Machine-learning estimates, not calculations

* Co2Al9 (101)/PtCoO2 (01-12): ML-predicted r2SCAN+rVV10 work of interfacial separation 2.86 J/m2
* Pd2Si (0001)/β-Co (111): ML-predicted r2SCAN+rVV10 work of interfacial separation 3.51 J/m2
* R-3m Y2C(0001) on Fm-3m LaSe(100): ML-predicted r2SCAN+rVV10 work of interfacial separation 1.21 J/m2
* R-3m PdCoO2(01-15) on P-4m2 AlInP2(100) [zincblende (110)]: ML-predicted r2SCAN+rVV10 (remark: this method failed a lab check: work of separation) work of interfacial separation 1.94 J/m2